Estimates from a network trained on simulations (not calculations).

| Compound | Symmetry | Theory | Plasmonic quality −ε1/ε2 at 633 nm |
|---|---|---|---|
| Ta2Ni4LaBa | P-6m2 | ML-DFT (r2SCAN) | 0.05 |
| YCu8 | I4/mmm | ML-DFT (r2SCAN) | 1.04 |
| MgY3 | P4/mmm | ML-DFT (r2SCAN) | 0.10 |
| Ba2Mg2Ru | I4/mmm | ML-DFT (r2SCAN) | 0.19 |
| Ti2CuSi2 | P4/mbm | ML-DFT (r2SCAN) | 0.00 |
| GaRh4La | P-6m2 | ML-DFT (r2SCAN) | 0.40 |
| Ca2Zn4Ga3Sn | P-4m2 | ML-DFT (r2SCAN) | 0.02 |
| Zr3Te2S | C2/m | ML-DFT (r2SCAN) | 0.02 |
| Ag3Sc3Hf4 | I4/mmm | ML-DFT (r2SCAN) | 0.10 |
| Ga2V3Te2 | C2/m | ML-DFT (r2SCAN) | 0.01 |
| CoCuSi6Pd6Pt4 | P2/m | ML-DFT (r2SCAN) | 0.04 |
| IrRu4Ni | Amm2 | ML-DFT (r2SCAN) | 0.25 |
| Be2TiN | R-3m | ML-DFT (r2SCAN) | 0.07 |
| ScPtGaGe | Cmc21 | ML-DFT (r2SCAN) | 0.00 |
| Au16Ga4Al12MgCa7 | Pmmm | ML-DFT (r2SCAN) | 0.60 |
| Mg2PtBa | R3m | ML-DFT (r2SCAN) | 0.72 |